Estimates from a network trained on simulations for known or invented materials

Calculations on ordered ScAs0.2P0.8 (Immm) with ML-r2SCAN+rVV10 yield a modulus of elasticity in tension of 169 GPa.